Estimated by a model fitted to DFT

{"compound": "film of TaS₃(101̄) [P2₁/m] on V₂B₃(010) [Cmcm]", "method": "ML-r2SCAN+rVV10", "interfacial work of separation [J/m2]": 2.21}
{"compound": "film of Cu₃Sn(001) [Pmmn] on In(101) [I4/mmm]", "method": "ML-r2SCAN+rVV10", "interfacial work of separation [J/m2]": 1.34}
{"compound": "film of BaPbO₃(121) [Imma] on Ge₃N₄(101̄0) [P31c]", "method": "ML-r2SCAN+rVV10", "interfacial work of separation [J/m2]": 2}
{"compound": "film of Ti(0001) [P6₃/mmc] on Ba₂TiO₄(001) [P2₁/c]", "method": "ML-r2SCAN+rVV10", "remark": "this method failed a lab check: work of separation", "interfacial work of separation [J/m2]": 1.5}
{"compound": "R3m KBrO3(11-20) on I-42m Cu2HgGeS4(110)", "method": "ML-r2SCAN+rVV10", "interfacial work of separation [J/m2]": 0.54}
{"compound": "film of Cu(100) [Fm3̄m] on RbLuO₂(101̄4) [R3̄m]", "method": "ML-r2SCAN+rVV10", "remark": "this method failed a lab check: work of separation", "interfacial work of separation [J/m2]": 0.82}
{"compound": "film of Ti₃Se₄(101̄0) [P6₃/m] on Co₂FeAl(111) [Fm3̄m]", "method": "ML-r2SCAN+rVV10", "interfacial work of separation [J/m2]": 2.54}
{"compound": "film of Ti₂N(110) [P4₂/mnm] on B₁₃C₂(011̄2) [R3̄m]", "method": "ML-r2SCAN+rVV10", "interfacial work of separation [J/m2]": 4.83}
{"compound": "Fm-3m Pb(110) on Fd-3m YNi2(111)", "method": "ML-r2SCAN+rVV10", "interfacial work of separation [J/m2]": 2.35}
{"compound": "Ca(001)/molybdenum disilicide-type MoSi₂(110) stack", "method": "ML-r2SCAN+rVV10", "remark": "this method has passed no lab check, and failed one on pairs that react", "interfacial work of separation [J/m2]": 1.95}
{"compound": "V(110)/MoSi-ended A15-type Mo₃Si(001) stack", "method": "ML-r2SCAN+rVV10", "remark": "this method has passed no lab check, and failed one on pairs that react", "interfacial work of separation [J/m2]": 5}
{"compound": "Pt3Sn(111) on Ta-ended Ta2N(10−11) (ε-Fe2N structure)", "method": "ML-r2SCAN+rVV10", "remark": "this method has passed no lab check, and failed one on pairs that react", "interfacial work of separation [J/m2]": 4.72}